Estimates, from a fitted model

Si6Cl4O2? ML-estimated formation enthalpy is -1.27 eV/atom. F₆Hg₂Tc? ML-estimated volume per atom is 15.7 Å³.